melt-quenched amorphous Si0.1Se0.9
functional: ML-r2SCAN+D3
remark: a learned potential made the glass
formation energy: -0.1 eV/atom

amorphous As43Sb20Si6Ga31
functional: ML-r2SCAN+D3
remark: a learned potential made the glass
formation energy: -0.2 eV/atom

melt-quenched amorphous Ge14Se55Te31
functional: ML-r2SCAN+D3
remark: a learned potential made the glass
formation energy: 0.0 eV/atom

melt-quenched amorphous Si0.6La0.24Mg0.16OxNy (N/(N+O) = 0.4)
functional: ML-r2SCAN
remark: a learned potential made the glass
formation energy: -2.4 eV/atom

melt-quenched amorphous Si0.59Ti0.24Sc0.17OxNy (N/(N+O) = 0.3)
functional: ML-r2SCAN
remark: a learned potential made the glass
formation energy: -2.4 eV/atom

melt-quenched amorphous Se62Si38
functional: ML-r2SCAN+D3
remark: a learned potential made the glass
formation energy: -0.4 eV/atom

melt-quenched amorphous Ge0.85Mg0.15O1.85
functional: ML-r2SCAN
remark: a learned potential made the glass
formation energy: -2.2 eV/atom

amorphous Si65Ta35 oxynitride with 13% N
functional: ML-r2SCAN
remark: a learned potential made the glass
formation energy: -2.6 eV/atom

melt-quenched amorphous Si0.52Ta0.48OxNy (N/(N+O) = 0.08)
functional: ML-r2SCAN
remark: a learned potential made the glass
formation energy: -2.7 eV/atom

melt-quenched amorphous SiO2-La2O3-Y2O3-Al2O3 (16.6 mol% La2O3, 15.2 mol% Y2O3 and 6.2 mol% Al2O3, balance SiO2)
functional: ML-r2SCAN
remark: a learned potential made the glass
formation energy: -3.4 eV/atom

melt-quenched amorphous As18Ge18Se64
functional: ML-r2SCAN+D3
remark: a learned potential made the glass
formation energy: -0.1 eV/atom

melt-quenched amorphous As6Ge8Se8Si11Te67
functional: ML-r2SCAN+D3
remark: a learned potential made the glass
formation energy: 0.0 eV/atom

amorphous As oxynitride with 27% N
functional: ML-r2SCAN
remark: a learned potential made the glass
formation energy: -1.3 eV/atom

amorphous Ge32Se54S14
functional: ML-r2SCAN+D3
remark: a learned potential made the glass
formation energy: -0.2 eV/atom

amorphous Ge48Ga8As4S40
functional: ML-r2SCAN+D3
remark: a learned potential made the glass
formation energy: -0.2 eV/atom

melt-quenched amorphous As32Sb16Te52
functional: ML-r2SCAN+D3
remark: a learned potential made the glass
formation energy: 0.1 eV/atom